AgAu6Ni5 (Cmmm) by ML-r2SCAN meta-GGA => unscreened plasma frequency 4.84 eV
GaMn2Zn3 (Pmmm) by ML-r2SCAN meta-GGA => unscreened plasma frequency 3.91 eV
Ba5Sr2 (R-3m) by ML-r2SCAN meta-GGA => unscreened plasma frequency 1.42 eV
CsBa7MnAs6Se4 (C2/m) by ML-r²SCAN+rVV10 => unscreened plasma frequency 0.94 eV